Surrogate-model predictions

Calculations on a tetragonal MnO2(100)/cubic CaF2(111) junction with ML-r2SCAN+rVV10 yield a work of interfacial separation of 0.6 J m-2.
Calculations on a cubic PrB6(111)/cubic ScAl3(110) junction with ML-r2SCAN+rVV10 yield a work of interfacial separation of 1.9 J m-2.
Calculations on a cubic MgCu2(111)/trigonal PdTe2(0001) junction with ML-r2SCAN+rVV10 yield a work of interfacial separation of 1.7 J m-2.
With ML-r2SCAN+rVV10, we obtain for Im-3m Ta(100) on Ibam V6Si5(110) a work of interfacial separation of 4.9 J m-2.
Calculations on P63/mmc NiAs(10-11) on P63/mmc YCuO2(10-10) with ML-r2SCAN+rVV10 (remark: this method failed a lab check: work of separation) yield a work of interfacial separation of 1.1 J m-2.
With ML-r2SCAN+rVV10, we obtain for Pd(111)/Ga-terminated Ti2GaC(0001) (remark: this method has passed no lab check, and failed one on pairs that react) a work of separation (WoS) of 4.3 J m-2.
Calculations on P-3m1 Ag2BaS2(10-11) on I41/a SrMoO4(101) with ML-r2SCAN+rVV10 yield a work of interfacial separation of 0.6 J m-2.
With ML-r2SCAN+rVV10, we obtain for a cubic MgTe2(110)/cubic BeSe(110) junction a work of interfacial separation of 0.4 J m-2.
Calculations on a hexagonal BaAg5(10-10)/hexagonal MgB2(10-11) junction with ML-r2SCAN+rVV10 yield a work of interfacial separation of 1.6 J m-2.
With ML-r2SCAN+rVV10, we obtain for P63/mmc Hf3Al3C5(0001) on P-31c Ti6O(0001) a work of interfacial separation of 3.3 J m-2.
Calculations on Sr(111)/MoO2(100) with ML-r2SCAN+rVV10 (remark: this method has passed no lab check, and failed one on pairs that react) yield a work of separation (WoS) of 2.1 J m-2.
With ML-r2SCAN+rVV10, we obtain for a cubic MgCu2(100)/tetragonal ZnAl2Se4(001) junction (remark: this method failed a lab check: work of separation) a work of interfacial separation of 1.4 J m-2.
Calculations on a cubic Ti3AlN(110)/orthorhombic BiInO3(010) junction with ML-r2SCAN+rVV10 (remark: this method failed a lab check: work of separation) yield a work of interfacial separation of 4.3 J m-2.
With ML-r2SCAN+rVV10, we obtain for Fddd TiGe2(010) on P63/mmc MgMoN2(0001) (remark: this method failed a lab check: work of separation) a work of interfacial separation of 1.7 J m-2.
With ML-r2SCAN+rVV10, we obtain for a tetragonal MoB(001)/orthorhombic NiSi(111) junction a work of interfacial separation of 3.6 J m-2.
Calculations on an orthorhombic Mo2C(010)/orthorhombic BaI2(001) junction with ML-r2SCAN+rVV10 (remark: this method failed a lab check: work of separation) yield a work of interfacial separation of 1.2 J m-2.
With ML-r2SCAN+rVV10, we obtain for a tetragonal NbAs(101)/cubic Cu(111) junction a work of interfacial separation of 2.6 J m-2.
Calculations on a hexagonal Ta4AlC3(0001)/cubic Nb(111) junction with ML-r2SCAN+rVV10 yield a work of interfacial separation of 4.1 J m-2.
With ML-r2SCAN+rVV10, we obtain for P-3m1 La2O3(0001) on C2/m Lu2Si2O7(110) a work of interfacial separation of 1.5 J m-2.
Calculations on Pnma PdSi(101) on P63/mmc BN(0001) with ML-r2SCAN+rVV10 (remark: this method failed a lab check: work of separation) yield a work of interfacial separation of 0.4 J m-2.
Calculations on an orthorhombic InSbS3(001)/orthorhombic SiSe2(100) junction with ML-r2SCAN+rVV10 yield a work of interfacial separation of 0.1 J m-2.
With ML-r2SCAN+rVV10, we obtain for a cubic Ar(110)/orthorhombic CaCl2(110) junction a work of interfacial separation of 0.1 J m-2.
With ML-r2SCAN+rVV10, we obtain for a cubic Mo3Ga(111)/hexagonal Cd(10-11) junction a work of interfacial separation of 2.8 J m-2.
Calculations on a cubic Fe(110)/orthorhombic Ni2Si(001) junction with ML-r2SCAN+rVV10 yield a work of interfacial separation of 4.2 J m-2.